Output of a DFT surrogate for known or invented materials (not simulated directly).

| Formula | Symmetry | Functional | Result |
|---|---|---|---|
| Cl3FrGe | R3m, no. 160 | ML-r²SCAN+rVV10 | estimated smallest direct gap 1.96 eV |
| La2Sc4Ta15Ti3 | Cm, no. 8 | ML-r2SCAN meta-GGA | interband imaginary permittivity ε″ at 5 eV 10.9 |
| Cd3Cl6F2Hg | P63mc, no. 186 | ML-r2SCAN meta-GGA | ∂Eg/∂p 9 meV/GPa |
| apatite-type Ba2FLa3O12Si3 | - | ML-r2SCAN meta-GGA | highest longitudinal-optic mode frequency at the Brillouin zone centre 998 cm^-1 |
| Co4Sn5 | P-1, no. 2 | ML-r2SCAN meta-GGA | visible light transmission (VLT) through a 10 nm film 21.9 % |
| Ba2F8In | C2/m, no. 12 | ML-r2SCAN meta-GGA | mean acoustic wave velocity 2.14 km s⁻¹ |
| matlockite-type PbBrF(001)/cubic InAs(100) | - | ML-r²SCAN+rVV10 with HSE06 band edges | conduction band offset of PbBrF with respect to InAs 0.27 eV |
| B6CaMo4Nb4Te6 | C2/m, no. 12 | ML-r2SCAN meta-GGA | interband imaginary permittivity ε″ at 1.5 eV 13.7 |
| BaIn5Zr4 | P4/mmm, no. 123 | ML-r2SCAN meta-GGA | minimum principal-axis bare plasma energy ħω_p,min 1.55 eV |
| CoFeTe4 | P2/m | ML-r²SCAN+D4 | elastic modulus (E) 52 GPa |
| Hf2PTeTi4 | P-6m2, no. 187 | ML-r2SCAN meta-GGA | elastic constant C13 85 GPa |
| Cu2CoGeS4 (copper cobalt germanium sulfide) | P1, no. 1 | ML-r2SCAN meta-GGA | longitudinal speed of sound 5.46 km s⁻¹ |